Crystal & Space group & Case & Method & Remark & Result \\
\hline
F4GeNi & No. 31 & - & ML-DFT-HSE06 & - & electronic permittivity 2.58 \\
Ge3P4 & No. 65 & - & ML-DD-r2SCANH with spin-orbit coupling & - & estimated band gap 0.41 eV \\
TaV on amorphous Al2O3 & - & - & ML-DFT-r2SCAN & a learned potential made the glass & unrelaxed work of separation 3.13 J/m² \\
O8Pt3Sn & No. 10 & temperature: 300 & ML-DFT-r2SCAN & - & mean lattice thermal conductivity with one isotope of each element at 300 K by the Boltzmann equation in r2SCAN 54 W/(m K) \\